Estimates for ideal, clean interfaces

surrogate r²SCAN+rVV10 gives Pmmn TaNi3(001) on Cmcm YSi(001) a W_sep of 3.3 J/m^2.
surrogate r²SCAN+rVV10 predicts that a P-3m1 Mg3Nb6O11(0001)/4H SiC(10-10) junction has a W_sep of 2.2 J/m^2.
surrogate r²SCAN+rVV10 predicts that Pt(001) on Nb2O5(110) (B-type pentoxide structure) (remark: this method failed a lab check: a work of adhesion's change between two substrates) has a W_sep of 1.1 J/m^2.
surrogate r²SCAN+rVV10 predicts that an Imm2 Cu2GeTe3(010)/Pnma LaInO3(001) junction (remark: this method failed a lab check: work of separation) has a W_sep of 1 J/m^2.
surrogate r²SCAN+rVV10 predicts that a F-43m GaP(110)/Pmc21 AlInN2(100) [wurtzite (11-20)] junction has a W_sep of 1.1 J/m^2.
surrogate r²SCAN+rVV10 gives an I-42m Cu2CdGeTe4(001)/P-4m2 InGaSb2(001) [zincblende (100)] junction a W_sep of 0.8 J/m^2.
surrogate r²SCAN+rVV10 gives Pm-3m Ca3PN(110) on R3m BaTiO3(11-20) a W_sep of 0.8 J/m^2.
surrogate r²SCAN+rVV10 predicts that a Pn-3m Cu2O(110)/I4/mcm SrS2(112) junction has a W_sep of 1.8 J/m^2.
surrogate r²SCAN+rVV10 predicts that a Pm-3n Mo3Ga(100)/P42/ncm AuI(001) junction (remark: this method failed a lab check: work of separation) has a W_sep of 1.7 J/m^2.
surrogate r²SCAN+rVV10 gives a Pm-3m LaSn3(100)/P63/m Nb3S4(11-20) junction a W_sep of 1.2 J/m^2.
surrogate r²SCAN+rVV10 predicts that an Im-3m W(100)/Fm-3m KBr(100) junction (remark: this method failed a lab check: work of separation) has a W_sep of 0.6 J/m^2.
surrogate r²SCAN+rVV10 gives a Fm-3m NiO(100)/Fm-3m LiI(100) junction a W_sep of 0.4 J/m^2.
surrogate r²SCAN+rVV10 predicts that a Pm-3m YPt3(100)/Pnma Cr3C2(100) junction has a W_sep of 4.8 J/m^2.
surrogate r²SCAN+rVV10 gives Pm-3m ScPt(110) on Fm-3m PtSn2(111) a W_sep of 1.7 J/m^2.
surrogate r²SCAN+rVV10 gives a P42/mnm TaO2(100)/Pca21 ZrO2(210) junction (remark: this method failed a lab check: work of separation) a W_sep of 2.2 J/m^2.
surrogate r²SCAN+rVV10 predicts that Re(0001)/LaAlO3(10−10) (rhombohedral perovskite type) (remark: this method failed a lab check: a work of adhesion's change between two substrates) has a W_sep of 1.2 J/m^2.
surrogate r²SCAN+rVV10 predicts that Pm-3m SrTiO3(100) on Fm-3m TmN(100) has a W_sep of 1.3 J/m^2.
surrogate r²SCAN+rVV10 predicts that Cd(0001)/Mo2B(101) (CuAl2 type) (remark: this method has passed no lab check, and failed one on pairs that react) has a W_sep of 2.4 J/m^2.
surrogate r²SCAN+rVV10 gives a Fm-3m Yb(111)/P3221 SiO2(01-11) junction (remark: this method failed a lab check: work of separation) a W_sep of 2.3 J/m^2.
surrogate r²SCAN+rVV10 predicts that a Fm-3m HfO2(111)/Pnma BaCl2(001) junction has a W_sep of 0.5 J/m^2.
surrogate r²SCAN+rVV10 predicts that an I41/a CaZnF4(001)/C2/c BiVO4(010) junction has a W_sep of 1.3 J/m^2.
surrogate r²SCAN+rVV10 predicts that an I4/m Ga2Te5(100)/Fm-3m Li3Sb(111) junction has a W_sep of 0.5 J/m^2.
surrogate r²SCAN+rVV10 gives a Fd-3m ZrW2(110)/Pa-3 SrN2O6(110) junction (remark: this method failed a lab check: work of separation) a W_sep of 3 J/m^2.
surrogate r²SCAN+rVV10 predicts that a Pbcn W2C(111)/R-3m LiPb(10-11) junction has a W_sep of 2.4 J/m^2.
surrogate r²SCAN+rVV10 gives R-3m Pt2Te3(0001) on P21/c Ba3As14(010) (remark: this method failed a lab check: work of separation) a W_sep of 0.2 J/m^2.
surrogate r²SCAN+rVV10 predicts that an Im-3m Ta(100)/F-43m TbNiSb(100) junction (remark: this method failed a lab check: work of separation) has a W_sep of 3.3 J/m^2.
surrogate r²SCAN+rVV10 gives a P42/mnm RuO2(101)/Pm-3m Cu3Au(111) junction a W_sep of 1.8 J/m^2.
surrogate r²SCAN+rVV10 predicts that a Cmcm Fe3Al2Si4(001)/P42/mnm Ti2N(110) junction has a W_sep of 4.7 J/m^2.
surrogate r²SCAN+rVV10 gives a P63/mmc Ta2AlC(0001)/P4bm Ba2TiSi2O8(110) junction (remark: this method failed a lab check: work of separation) a W_sep of 2.3 J/m^2.
surrogate r²SCAN+rVV10 predicts that a R-3 Ba2BiSbO6(11-20)/P42/mnm GeO2(110) junction has a W_sep of 1.1 J/m^2.
surrogate r²SCAN+rVV10 gives a Pm-3m TbMg(110)/P21/c LaTaO4(100) junction (remark: this method failed a lab check: work of separation) a W_sep of 1.4 J/m^2.
surrogate r²SCAN+rVV10 predicts that P-3m1 Ge2Sb2Te5(0001) on Pnma MgB4(100) has a W_sep of 0.5 J/m^2.